compound  symmetry  case  method  remark  result
YCuSi2  Cmcm  (110) surface  ML-r²SCAN  -  vacuum work function 3.1 eV
AuAl$_2$(111)/1L MoTe$_2$ contact  -  -  ML-r2SCAN+rVV10 with HSE06 band edges  this method failed a lab check  electron injection barrier 0.5 eV
manganese nickel antimonide (Mn$_3$Ni$_{12}$Sb)  Im$\bar{3}$m  (111) surface  ML-r²SCAN  -  vacuum work function 4.7 eV
Si$_{14}$H$_{24}$F$_4$N$_4$Tl  P$\bar{1}$  -  ML-r2SCAN+rVV10  -  hole effective mass 4 mₑ
potassium magnesium carbonate  C2  neutral V$_{Mg}$ center, magnesium-rich environment  ML-r²SCAN  -  E$_{form}$ 9.4 eV
ZnTe(110)–LaB$_6$ interface  -  -  ML-r2SCAN with HSE06 band edges  this method failed a lab check  electron injection barrier 1.0 eV
Cd2ZnTe2Se  Cmc21  P on Te's site, in the growth that favours it most  ML-r2SCAN+rVV10 with HSE06 band edges  further charges may be stable  defect formation energy with E$_F$ halfway between the VBM and CBM 0.5 eV
Y2FeAsRh  I4/mmm  -  ML-r²SCAN  -  unscreened plasma frequency 2.8 eV
hexagonal WC(10$\bar{1}$0)/triclinic CaGe$_2$O$_5$(010)  -  -  ML-r2SCAN+rVV10 with HSE06 band edges  this method failed a lab check  electron injection barrier 0.7 eV
glassy Sb–Te–Se (5 at.% Sb, 11 at.% Te and 84 at.% Se)  -  -  ML-r2SCAN+rVV10  a learned potential made the glass  ΔE$_f$ 0.1 eV per atom
glassy aluminum tantalum silicon oxide (Ta/(Al+Ta+Si) = 0.1, Si/(Al+Ta+Si) = 0.05)  -  -  ML-r²SCAN  a learned potential made the glass  low-frequency dielectric constant 9
Ca-Sc-Pt compound CaScPt  F$\bar{4}$3m  neutral V$_{Sc}$ center, scandium-rich environment  ML-r²SCAN  -  E$_{form}$ 0.8 eV
amorphous Ti38Zr31Si31 oxide  -  -  ML-r²SCAN  a learned potential made the glass  low-frequency dielectric constant 15
hexagonal Zr$_3$Al$_3$C$_5$(0001)/cubic ZnS(110)  -  -  ML-r2SCAN+rVV10 with HSE06 band edges  this method failed a lab check  electron injection barrier 1.2 eV
V$_5$TeIr$_6$  Cmmm  -  ML-r²SCAN  -  heat of formation -0.5 eV per atom
cubic InP(100) on top of tetragonal HfH$_2$(101)  -  -  ML-r2SCAN+rVV10  this method failed a lab check  ideal work of separation (W$_{sep}$) 1.9 J/m^2